Machine-learning estimates, not calculations

Formula & Functional & Remark & Result \\
\hline
tetragonal Sn(100) on hexagonal SrAg5(10-10) & ML-estimated r²SCAN+rVV10 & - & ideal work of separation (W_sep) 1.48 J/m^2 \\
Ir(001) on Ti-ended Ti2SC(0001) (211 MAX structure) & ML-estimated r²SCAN+rVV10 & this method has passed no lab check, and failed one on pairs that react & separation work 6.68 J/m^2 \\
orthorhombic FeB(210) on tetragonal PrOI(001) & ML-estimated r²SCAN+rVV10 & this method failed a lab check: work of separation & ideal work of separation (W_sep) 0.37 J/m^2 \\
cubic BAs(111)B on tetragonal La2Pd2O5(100) & ML-estimated r²SCAN+rVV10 & - & ideal work of separation (W_sep) 1.84 J/m^2 \\
P63/mmc Pm(0001) on P63mc InN(0001)A & ML-estimated r²SCAN+rVV10 & this method failed a lab check: work of separation & ideal work of separation (W_sep) 3.54 J/m^2 \\
tetragonal Ni3P(110) on hexagonal KSnAs(10-10) & ML-estimated r²SCAN+rVV10 & this method failed a lab check: work of separation & ideal work of separation (W_sep) 1.29 J/m^2 \\
trigonal CdAs2O6(10-12) on rhombohedral AlF3(01-12) & ML-estimated r²SCAN+rVV10 & - & ideal work of separation (W_sep) 0.95 J/m^2 \\
cubic Cu(100) on tetragonal FePt(100) & ML-estimated r²SCAN+rVV10 & - & ideal work of separation (W_sep) 3.25 J/m^2 \\
cubic CoGa(110) on rhombohedral KNdS2(0001) & ML-estimated r²SCAN+rVV10 & this method failed a lab check: work of separation & ideal work of separation (W_sep) 0.41 J/m^2 \\
orthorhombic V6Si5(010) on tetragonal MnPt(110) & ML-estimated r²SCAN+rVV10 & - & ideal work of separation (W_sep) 3.74 J/m^2 \\
orthorhombic BaPbO3(001) on rhombohedral Ba2BiSbO6(11-20) & ML-estimated r²SCAN+rVV10 & - & ideal work of separation (W_sep) 1.66 J/m^2 \\
hexagonal MgB2(0001) on tetragonal SrZnF4(101) & ML-estimated r²SCAN+rVV10 & this method failed a lab check: work of separation & ideal work of separation (W_sep) 1.75 J/m^2 \\
hexagonal PtSb(10-11) on cubic RbBr(100) & ML-estimated r²SCAN+rVV10 & this method failed a lab check: work of separation & ideal work of separation (W_sep) 0.41 J/m^2 \\
cubic LaSe(100) on orthorhombic SrIn2O4(001) & ML-estimated r²SCAN+rVV10 & this method failed a lab check: work of separation & ideal work of separation (W_sep) 1.43 J/m^2 \\
Pm-3m YAg(111) on Fm-3m Pt(100) & ML-estimated r²SCAN+rVV10 & - & ideal work of separation (W_sep) 4.45 J/m^2 \\
cubic BaNbO3(111) on cubic Ge(110) & ML-estimated r²SCAN+rVV10 & this method failed a lab check: work of separation & ideal work of separation (W_sep) 2.66 J/m^2 \\
orthorhombic GeF2(011) on cubic ZrCoBi(110) & ML-estimated r²SCAN+rVV10 & - & ideal work of separation (W_sep) 1.01 J/m^2 \\
tetragonal Mo2B(101) on hexagonal Cd(0001) & ML-estimated r²SCAN+rVV10 & - & ideal work of separation (W_sep) 2.27 J/m^2 \\
orthorhombic HfSi2(010) on cubic ZnGa2O4(100) & ML-estimated r²SCAN+rVV10 & this method failed a lab check: work of separation & ideal work of separation (W_sep) 2.78 J/m^2 \\
cubic Pt(111) on rhombohedral As(0001) & ML-estimated r²SCAN+rVV10 & - & ideal work of separation (W_sep) 2.14 J/m^2 \\
hexagonal MoN(10-10) on tetragonal Cu2ZnSnSe4(001) & ML-estimated r²SCAN+rVV10 & this method failed a lab check: work of separation & ideal work of separation (W_sep) 1.57 J/m^2 \\
C2/m Ni3Sn4(001) on Fm-3m Au(100) & ML-estimated r²SCAN+rVV10 & - & ideal work of separation (W_sep) 2.36 J/m^2 \\
monoclinic Cu2SnS3(010) on rhombohedral BiAlO3(11-20) & ML-estimated r²SCAN+rVV10 & - & ideal work of separation (W_sep) 1.34 J/m^2 \\
monoclinic TaAs2(10-1) on hexagonal Pd2Si(0001) & ML-estimated r²SCAN+rVV10 & - & ideal work of separation (W_sep) 1.8 J/m^2 \\